At the ML-r²SCAN+rVV10 level, KMg3AsSe4S2 (P1) shows a cohesive energy of 3.44 eV/atom.